Neural-network predictions for possibly hypothetical materials.

Sn₃CuZr₃Ge₂ (P6̄2m) / ML-DFT-r2SCAN / resistivity times mean free path along best axis: 20 ×10⁻¹⁶ Ω m²
Ca₂Ir₄GeMn₃ (P4̄m2) / ML-DFT-r2SCAN / resistivity times mean free path along best axis: 21 ×10⁻¹⁶ Ω m²
Pd₄YLaGe₂ (P6̄m2) / ML-DFT-r2SCAN / resistivity times mean free path along best axis: 10 ×10⁻¹⁶ Ω m²
BiTm₂S (R3m) / ML-DFT-r2SCAN / resistivity times mean free path along best axis: 16 ×10⁻¹⁶ Ω m²
Ga₂RhNiFe₂Ca₂ (P4̄m2) / ML-DFT-r2SCAN / resistivity times mean free path along best axis: 21 ×10⁻¹⁶ Ω m²
Sr6Ag2S (P21/c) / ML-DFT-r2SCAN / resistivity times mean free path along best axis: 38 ×10⁻¹⁶ Ω m²
Sn₃GaPd₄Y₂ (P4̄m2) / ML-DFT-r2SCAN / resistivity times mean free path along best axis: 11 ×10⁻¹⁶ Ω m²
CuRh₃Y₂Ge₄ (P4̄m2) / ML-DFT-r2SCAN / resistivity times mean free path along best axis: 10 ×10⁻¹⁶ Ω m²
Sc₆HfGe₃AsN₃ (P4̄m2) / ML-DFT-r2SCAN / resistivity times mean free path along best axis: 17 ×10⁻¹⁶ Ω m²
GaPtV₄ (Cmc2₁) / ML-DFT-r2SCAN / resistivity times mean free path along best axis: 14 ×10⁻¹⁶ Ω m²
Li3Ir2NiLa3 (P-62m) / ML-DFT-r2SCAN / resistivity times mean free path along best axis: 21 ×10⁻¹⁶ Ω m²
Al₃CoPd₄ (P4/mmm) / ML-DFT-r2SCAN / resistivity times mean free path along best axis: 12 ×10⁻¹⁶ Ω m²
Ca2Pd3IrGa4 (P-4m2) / ML-DFT-r2SCAN / resistivity times mean free path along best axis: 14 ×10⁻¹⁶ Ω m²
MnCu5Ga6 (Immm) / ML-DFT-r2SCAN / resistivity times mean free path along best axis: 11 ×10⁻¹⁶ Ω m²
Ga₃Rh₄AuSr₂ (P4̄m2) / ML-DFT-r2SCAN / resistivity times mean free path along best axis: 19 ×10⁻¹⁶ Ω m²
Sn₃CuTi₅ (P6₃/mcm) / ML-DFT-r2SCAN / resistivity times mean free path along best axis: 13 ×10⁻¹⁶ Ω m²
Mn2NiGe (P21/m) / ML-DFT-r2SCAN / resistivity times mean free path along best axis: 14 ×10⁻¹⁶ Ω m²
HoPt2In (P63/mmc) / ML-DFT-r2SCAN / resistivity times mean free path along best axis: 12 ×10⁻¹⁶ Ω m²
ZnPt5Ag6 (Cmmm) / ML-DFT-r2SCAN / resistivity times mean free path along best axis: 10 ×10⁻¹⁶ Ω m²
Y₆Ge₃TeS₂ (C2/m) / ML-DFT-r2SCAN / resistivity times mean free path along best axis: 58 ×10⁻¹⁶ Ω m²
Cd₅Mg₅Ca₁₂P₂ (I4̄m2) / ML-DFT-r2SCAN / resistivity times mean free path along best axis: 31 ×10⁻¹⁶ Ω m²
Pd4PtAg5 (P4/mmm) / ML-DFT-r2SCAN / resistivity times mean free path along best axis: 9 ×10⁻¹⁶ Ω m²
Ru₂ZnCa₂ (C2/m) / ML-DFT-r2SCAN / resistivity times mean free path along best axis: 13 ×10⁻¹⁶ Ω m²
In₂ZnSr₄ (R3̄m) / ML-DFT-r2SCAN / resistivity times mean free path along best axis: 31 ×10⁻¹⁶ Ω m²